Surrogate-model predictions

Compound, Space group, Case, Method, Remark, Result
wurtzite GaN, -, complex of a single Ni interstitial and substitutional Y on the Ga site at nearest-neighbour separation, surrogate HSE06, -, binding energy of the +1 complex 0.2 eV
β-Ga2O3, -, substitutional molybdenum on the gallium sublattice paired with yttrium in place of one gallium atom, ML-HSE06, -, defect-pair binding energy for Mo_Ga(0) + Y_Ga(0) → Mo_Ga–Y_Ga(0) 0.07 eV
zinc-blende InP, -, F_P-K_In complex, ML-predicted HSE06, -, "energy lowering upon pairing, F_P(+2) + K_In(-2) → F_P–K_In(0) 2.56 eV"
monoclinic HfO2, P21/c, Zr on Hf's site next to interstitial Co, ML-estimated HSE06, -, association energy for Zr_Hf(0) + Co_i(+2) → Zr_Hf–Co_i(+2) 0.01 eV
bixbyite In2O3, Ia-3, interstitial K beside a Cu atom occupying an In site, estimated HSE06, -, binding energy (attraction positive) for Cu_In(0) + K_i(+1) → Cu_In–K_i(+1) 0.45 eV
AlN, -, "Mn_i(+3), wurtzite", ML-estimated HSE06, -, migration barrier 2.13 eV
α-quartz SiO2, -, nearest-neighbor pair of gallium replacing a silicon atom and iron in place of one silicon atom, ML-estimated HSE06, -, energy released by the reaction Fe_Si(0) + Ga_Si(-1) → Fe_Si–Ga_Si(-1) 0.32 eV
cubic BN, -, Hf_B-Zn_B complex, surrogate HSE06, shallow levels aren't counted, 0/-1 ionization level above the VBM 5.5 eV